Estimated by a model fitted to DFT

compound, space group, case, method, remark, result
β-Si3N4, -, Mn on Si's site next to interstitial Cr, surrogate HSE06, -, binding energy (positive if they attract) (Mn_Si(-2) + Cr_i(-1) → Mn_Si–Cr_i(-3)) 0.5 eV
α-quartz SiO2, -, complex of As occupying one Si site and Y substituting for Si at nearest-neighbour separation, surrogate HSE06, -, binding energy for As_Si(+1) + Y_Si(0) → As_Si–Y_Si(+1) 0.75 eV
rutile SnO2, P42/mnm, Hf_Sn-Mn_Sn pair, ML-predicted HSE06, shallow levels aren't counted, "+2/+1 level, VBM-referenced 0.38 eV"
wurtzite GaN, P63mc, "complex of an Y_Ga substitution and an extra, interstitial Mn atom", surrogate HSE06, shallow levels aren't counted, "+2/+1 level, VBM-referenced 1.62 eV"
monoclinic HfO2, P21/c, O on Hf's site next to Re on Hf's site, estimated HSE06, -, binding energy (Fermi level at the host's own trapped hole's level) -0.9 eV
cubic InP, F-43m, Cl_P-Ge_In complex, estimated HSE06, -, charge-neutral pair binding energy 0.57 eV
ZnS, F-43m, "Be migration by the interstitial mechanism, zinc-blende, charge +2", ML-predicted r2SCAN, -, energy barrier for diffusion (excluding formation) 0.84 eV
Si, Fd-3m, "Fe_int with charge +2, diamond-cubic", ML-estimated HSE06, -, diffusion barrier 0.84 eV
"Hf0.5Zr0.5O2 in hafnia's polar orthorhombic form, with Hf and Zr in alternate (001) planes", -, Ag at a site normally held by Zr next to one O atom in an interstitial position, estimated HSE06, shallow levels aren't counted, transition level above valence band (0/-1) 1.16 eV
4H-SiC, -, interstitial Ni in the +2 charge state, ML-estimated r2SCAN, -, hopping barrier for long-range diffusion 2.18 eV
zincite (ZnO), -, F_O-Nb_Zn complex, ML-predicted HSE06, shallow levels aren't counted, +4/+3 thermodynamic level (from VBM) 1.15 eV
monoclinic ZrO2, -, complex of P replacing an O atom and a Ni interstitial, surrogate HSE06, -, pair binding energy (P_O(+5) + Ni_i(+2) → P_O–Ni_i(+7)) -0.84 eV
hexagonal La2O3, -, Re on La's site next to interstitial Co, surrogate HSE06, shallow levels aren't counted, ε(+3/+2) measured down from the conduction band edge 2.32 eV
cubic Sc2O3, Ia-3, F_O-Sn_Sc pair, ML-estimated HSE06, shallow levels aren't counted, transition level above valence band (0/-2) 5.32 eV
Y2O3, Ia-3, "vacancy-mediated chlorine diffusion, bixbyite, on O's site, paired with a vacancy of O, charge +3", ML-predicted r2SCAN, -, kinetic barrier to long-range diffusion 1.55 eV
zinc-blende SiGe, -, "O_i defect next to the Au-on-Ge substitution, an ordered alloy", surrogate HSE06, -, complex binding energy with E_F at mid-gap 0.58 eV